Estimated by a model fitted to DFT

orthorhombic Si2N2O, Ba(i) in the +2 charge state | ML-predicted r2SCAN | migration enthalpy: 1.32 eV
4H-SiC, first-neighbour pair formed by K substituting for Si and B on the C sublattice | ML-HSE06 (remark: shallow levels aren't counted) | transition level above valence band (+2/+1): 0.64 eV
wurtzite GaN, As substituting for N paired with Hf at a Ga site | ML-estimated HSE06 | binding energy with the Fermi level at mid-gap: -0.17 eV
α-quartz SiO2, nearest-neighbour pair of the C_Si substitutional defect and a single Fe interstitial | ML-HSE06 (remark: shallow levels aren't counted) | depth of the 0/-1 level below the CBM: 1.19 eV